Estimated by a model fitted to DFT

At the ML-HSE06 level, one Cd atom in place of a host Ga atom and Zn at a site normally held by Ga side by side in wurtzite GaN (remark: shallow levels aren't counted) shows a transition level above valence band (0/-1) of 0.43 eV.

According to surrogate HSE06, the first-neighbour pair formed by the Li interstitial and substitutional Sr on the Si site in alpha-quartz SiO2 [P3221] (remark: shallow levels aren't counted) has a position of the 0/-1 level above the VBM of 2.31 eV.

According to surrogate HSE06, F replacing an O atom next to a Na_i interstitial in monoclinic HfO2 (remark: shallow levels aren't counted) has a thermodynamic charge transition level (+2/0) from the valence band of 5.08 eV.

According to ML-predicted HSE06, the Ga_Hf-Cl_i complex in hafnon (HfSiO4) (remark: shallow levels aren't counted) has a -2/-4 level, VBM-referenced of 6.81 eV.

At the ML-predicted HSE06 level, one Be atom in place of a host Si atom as a nearest neighbour of a single Cd atom replacing Si in β-Si3N4 (remark: shallow levels aren't counted) shows an energy of the -1/-2 transition above the valence band top of 1.45 eV.

At the ML-estimated HSE06 level, the Ba_Ga substitutional defect adjacent to interstitial H in β-Ga2O3 [C2/m] (remark: shallow levels aren't counted) shows a transition level above valence band (+2/+1) of 0.69 eV.

At the ML-estimated HSE06 level, Mg on Al's site next to P on Al's site in α-Al2O3 (remark: shallow levels aren't counted) shows a ε(+1/-1) referenced to the valence band edge of 5.3 eV.

At the surrogate HSE06 level, a complex of cadmium replacing a zirconium atom and tungsten on the hafnium site in Hf0.5Zr0.5O2 in hafnia's polar orthorhombic form, with Hf and Zr in alternate (001) planes (remark: shallow levels aren't counted) shows an energy of the -2/-3 transition above the valence band top of 4.98 eV.

At the estimated HSE06 level, the Zr_B substitutional defect and Be substituting for B on neighbouring sites in cubic BN (remark: shallow levels aren't counted) shows a E(0/-1) − E_VBM of 5.37 eV.

At the ML-predicted HSE06 level, a nearest-neighbor pair of a N atom at an interstitial site and Ca in place of one Zn atom in wurtzite ZnO (remark: shallow levels aren't counted) shows a thermodynamic charge transition level (+1/0) from the valence band of 1.08 eV.

At the ML-estimated HSE06 level, a complex of the H_i defect and S at a site normally held by O at nearest-neighbour separation in monoclinic ZrO2 (remark: shallow levels aren't counted) shows a (+1/-1) level measured from the valence band maximum of 4.01 eV.

According to estimated HSE06, a nearest-neighbor pair of substitutional K on the Cu sublattice and substitutional Cd on the Cu sublattice in cuprite Cu2O (remark: shallow levels aren't counted) has a ε(+1/0) referenced to the valence band edge of 1.65 eV.

According to surrogate HSE06, the nearest-neighbour pair of a single S atom replacing Si and interstitial O in zinc-blende SiGe (an ordered alloy) (remark: shallow levels aren't counted) has a +2/+1 level relative to the VBM of 0.41 eV.

At the ML-predicted HSE06 level, Sr on W's site next to interstitial Na in 2H-WSe2 (remark: shallow levels aren't counted) shows a 0/-1 charge-state transition energy above the VBM of 0.4 eV.

At the ML-predicted HSE06 level, the Al_Zn-Hf_Zn complex in zinc-blende ZnSe (remark: shallow levels aren't counted) shows a ε(+3/+2) above the valence band maximum of 1.64 eV.

According to ML-predicted HSE06, substitutional Ge on the C site directly beside Zn at a site normally held by C in diamond (remark: shallow levels aren't counted) has a transition level above valence band (0/-1) of 3.87 eV.

According to surrogate HSE06, F substituting for S and one Nb atom in place of a host W atom on neighbouring sites in 2H-WS2 (remark: shallow levels aren't counted) has a ε(0/-1) referenced to the valence band edge of 1.24 eV.

According to surrogate HSE06, an indium-on-tin substitution neighboring the vanadium interstitial in cassiterite (tin dioxide) (remark: shallow levels aren't counted) has a double donor level (2+/+) above E_v of 2.44 eV.

According to ML-predicted HSE06, the Se_Si-K_i pair in diamond cubic Si [Fd-3m] (remark: shallow levels aren't counted) has a ε(+1/0) referenced to the valence band edge of 1.11 eV.

According to ML-HSE06, S on O's site next to Zr on Y's site in cubic Y2O3 [Ia-3] (remark: shallow levels aren't counted) has a +1/0 ionization level above the VBM of 4.89 eV.

At the ML-estimated HSE06 level, the Zr_Al-Na_i complex in wurtzite AlN [P63mc] (remark: shallow levels aren't counted) shows a 0/-1 level, VBM-referenced of 5.33 eV.

At the surrogate HSE06 level, N on O's site next to interstitial Cu in rutile TiO2 (remark: shallow levels aren't counted) shows an energy of the +1/0 transition above the valence band top of 1.81 eV.

At the ML-predicted HSE06 level, the Cu_Ga-F_As complex in zinc-blende GaAs (remark: shallow levels aren't counted) shows a 0/-2 ionization level above the VBM of 1.32 eV.

At the ML-HSE06 level, the In_Mg-Cr_i complex in B1 MgO (remark: shallow levels aren't counted) shows a ε(+4/+3) referenced to the valence band edge of 1.28 eV.

At the ML-estimated HSE06 level, Ta replacing a Sc atom beside Ni at a Sc site in bixbyite Sc2O3 (remark: shallow levels aren't counted) shows a -1/-2 level relative to the VBM of 5.1 eV.

At the ML-predicted HSE06 level, the Cl_C-Cl_C pair in 4H-SiC (remark: shallow levels aren't counted) shows a E(+6/+4) − E_VBM of 0.6 eV.

At the ML-HSE06 level, the nearest-neighbour configuration of interstitial Cr and Bi on the Ge sublattice in germanium (remark: shallow levels aren't counted) shows a transition level above valence band (+1/0) of 0.74 eV.

According to surrogate HSE06, Sn on the Al site paired with an extra, interstitial Ni atom in rhombohedral LaAlO3 (remark: shallow levels aren't counted) has a transition level for +5/+4 relative to the VBM of 0.38 eV.

According to surrogate HSE06, Na at a site normally held by Si immediately neighbouring the Si_i defect in orthorhombic Si2N2O (remark: shallow levels aren't counted) has a (0/-1) level measured from the valence band maximum of 3.04 eV.

According to estimated HSE06, Cu occupying one Si site in the first coordination shell of interstitial Cu in zircon, ZrSiO4 (remark: shallow levels aren't counted) has a 0/-1 ionization level above the VBM of 2.74 eV.

At the estimated HSE06 level, the 1NN complex of interstitial F with Sn at a site normally held by Ca in fluorite CaF2 (remark: shallow levels aren't counted) shows a E(+2/+1) − E_VBM of 0.69 eV.

At the ML-HSE06 level, a complex of sulfur in place of one oxygen atom and substitutional strontium on the indium sublattice in bixbyite In2O3 [Ia-3] (remark: shallow levels aren't counted) shows a +1/-1 charge-state transition energy above the VBM of 2.08 eV.